Compound; Theory; Remark; Predicted optical band gap E_g from the Tauc plot [eV]
amorphous Hf47Ti44Al9 oxide; ML-r2SCAN with HSE06's shift; "a learned potential made the glass; this method failed a lab check"; 4.22
amorphous Ti45Al36La19 oxide; ML-r2SCAN with HSE06's shift; "a learned potential made the glass; this method failed a lab check"; 4.38
amorphous Zr74Al26 oxide; ML-r2SCAN with HSE06's shift; "a learned potential made the glass; this method failed a lab check"; 5.22
amorphous Mo77La23 oxide; ML-r2SCAN with HSE06's shift; "a learned potential made the glass; this method failed a lab check"; 4.14
a-In0.81Ca0.19Ox; ML-r2SCAN with HSE06's shift; "a learned potential made the glass; this method failed a lab check"; 2.24
amorphous Hf45Si28Al27 oxide; ML-r2SCAN with HSE06's shift; "a learned potential made the glass; this method failed a lab check"; 5.89
a-Ge0.37Sr0.37Se0.16Cr0.1; ML-r2SCAN with HSE06's shift; "a learned potential made the glass; this method failed a lab check"; 1.70
a-Te0.63Ge0.23In0.14; ML-r2SCAN with HSE06's shift; "a learned potential made the glass; this method failed a lab check"; 0.57
amorphous La67Al19Co14 oxide; ML-r2SCAN with HSE06's shift; "a learned potential made the glass; this method failed a lab check"; 4.35
a-Al0.6Si0.2B0.2Ox; ML-r2SCAN with HSE06's shift; "a learned potential made the glass; this method failed a lab check"; 6.29
a-Sn0.5Ti0.29Ta0.21Ox; ML-r2SCAN with HSE06's shift; "a learned potential made the glass; this method failed a lab check"; 3.85
a-Ta0.46Zr0.29Bi0.16Ga0.09Ox; ML-r2SCAN with HSE06's shift; "a learned potential made the glass; this method failed a lab check"; 4.45